Surrogate-model predictions

compound	theory	remark	result
hexagonal Sr(10-10)/monazite NdPO4(001) interface	ML-estimated r2SCAN+rVV10	this method failed a lab check: work of separation	work per unit area to separate the interface into two free surfaces 1.25 J/m²
hexagonal TaSi2(0001)/TaN(10-10) [P-6m2] interface	ML-estimated r2SCAN+rVV10	-	work per unit area to separate the interface into two free surfaces 2.62 J/m²
Hf(0001) on Ta2Si(112) (CuAl2 structure)	ML-estimated r2SCAN+rVV10	this method has passed no lab check, and failed one on pairs that react	reversible work per unit area to separate the interface into two free surfaces 4.31 J/m²
hexagonal FeSn(0001)/cubic LaPt2(111) interface	ML-estimated r2SCAN+rVV10	-	work per unit area to separate the interface into two free surfaces 3.06 J/m²
Fd-3m LiGa(110) on Pm-3n V3Sb(110)	ML-estimated r2SCAN+rVV10	-	work per unit area to separate the interface into two free surfaces 3.27 J/m²
R-3m Sb2Te2Se(0001) on P4/nmm BiOF(001)	ML-estimated r2SCAN+rVV10	-	work per unit area to separate the interface into two free surfaces 0.29 J/m²
cubic C(100)/cubic SrSe(100) interface	ML-estimated r2SCAN+rVV10	-	work per unit area to separate the interface into two free surfaces 0.94 J/m²
trigonal HfS2(0001)/orthorhombic Ba2ZnAs2(110) interface	ML-estimated r2SCAN+rVV10	-	work per unit area to separate the interface into two free surfaces 0.55 J/m²
cubic ZrIr3(100)/hexagonal BeO(10-10) interface	ML-estimated r2SCAN+rVV10	this method failed a lab check: work of separation	work per unit area to separate the interface into two free surfaces 1.54 J/m²
P-3m1 PtTe2(0001) on I4/mcm Mo5Ge3(110)	ML-estimated r2SCAN+rVV10	-	work per unit area to separate the interface into two free surfaces 1.75 J/m²
cubic BP(110)/rhombohedral B6As(10-11) interface	ML-estimated r2SCAN+rVV10	-	work per unit area to separate the interface into two free surfaces 3.51 J/m²
rhombohedral GeTe(11-20)/cubic PbSe(100) interface	ML-estimated r2SCAN+rVV10	-	work per unit area to separate the interface into two free surfaces 0.44 J/m²
C15 YRh2(111)/hexagonal WSe2(0001) interface	ML-estimated r2SCAN+rVV10	this method failed a lab check: work of separation	work per unit area to separate the interface into two free surfaces 1.43 J/m²
Fm-3m Pt(110) on Cmcm AgCuS(001)	ML-estimated r2SCAN+rVV10	this method failed a lab check: work of separation	work per unit area to separate the interface into two free surfaces 2.8 J/m²
P4/ncc Sr3SiO5(101) on R-3m Ge4As2Te7(0001)	ML-estimated r2SCAN+rVV10	-	work per unit area to separate the interface into two free surfaces 0.63 J/m²
P63/mmc K3Bi(0001) on Pnma LaAsTe(100)	ML-estimated r2SCAN+rVV10	-	work per unit area to separate the interface into two free surfaces 1.09 J/m²